* Te0.35S0.31Ta0.24As0.1 glass: ML-r2SCAN+rVV10 (remark: a learned potential made the glass) formation energy relative to the pure elements -0.45 eV atom⁻¹
* amorphous Al60Ti27La13 oxynitride with 13% N: ML-r2SCAN+rVV10 (remark: a learned potential made the glass) formation energy relative to the pure elements -3.08 eV atom⁻¹
* silicon barium bismuth oxynitride glass (Ba/(Si+Ba+Bi) = 0.16, Bi/(Si+Ba+Bi) = 0.07, N/(N+O) = 0.36): ML-r2SCAN+rVV10 (remark: a learned potential made the glass) formation energy relative to the pure elements -2.25 eV atom⁻¹
* amorphous Ni97Y3 oxide: ML-r2SCAN+rVV10 (remark: a learned potential made the glass) formation energy relative to the pure elements -1.37 eV atom⁻¹
* amorphous S60Zn25Zr15 oxide: ML-r2SCAN+rVV10 (remark: a learned potential made the glass) formation energy relative to the pure elements -2.13 eV atom⁻¹
* Hf0.73Si0.17Al0.1O1.95 glass: ML-r2SCAN+rVV10 (remark: a learned potential made the glass) formation energy relative to the pure elements -3.54 eV atom⁻¹
* Al0.64Ca0.17Ge0.1Si0.09O1.51 glass: ML-r2SCAN+rVV10 (remark: a learned potential made the glass) formation energy relative to the pure elements -3.06 eV atom⁻¹
* Hf0.4Ge0.34W0.26O2.26 glass: ML-r2SCAN+rVV10 (remark: a learned potential made the glass) formation energy relative to the pure elements -2.58 eV atom⁻¹
* As0.47Te0.35Sb0.18 glass: ML-r2SCAN+rVV10 (remark: a learned potential made the glass) formation energy relative to the pure elements 0.10 eV atom⁻¹
* amorphous Si51Lu29Zr20 oxide: ML-r2SCAN+rVV10 (remark: a learned potential made the glass) formation energy relative to the pure elements -3.32 eV atom⁻¹
* amorphous Sb13In8Se41Te38: ML-r2SCAN+rVV10 (remark: a learned potential made the glass) formation energy relative to the pure elements -0.10 eV atom⁻¹
* glassy Fe0.55B0.3Co0.15: ML-r2SCAN meta-GGA (remark: a learned potential made the glass) formation energy relative to the pure elements -0.02 eV atom⁻¹
* amorphous La71Ti29 oxide: ML-r2SCAN+rVV10 (remark: a learned potential made the glass) formation energy relative to the pure elements -3.66 eV atom⁻¹
* Ge0.53Se0.26As0.21 glass: ML-r2SCAN+rVV10 (remark: a learned potential made the glass) formation energy relative to the pure elements 0.02 eV atom⁻¹
* glassy Fe0.77P0.18Ta0.05: ML-r2SCAN meta-GGA (remark: a learned potential made the glass) formation energy relative to the pure elements -0.10 eV atom⁻¹
* amorphous Ca39Ti37Mo16W8: ML-r2SCAN meta-GGA (remark: a learned potential made the glass) formation energy relative to the pure elements 0.31 eV atom⁻¹